- Bi in Rh at 650 K: ML-r²SCAN Gibbs energy of GB segregation -0.93 eV
- BaTh2N3F (space group Pnma), (101) surface: ML-r²SCAN ionization potential (IP) 2.75 eV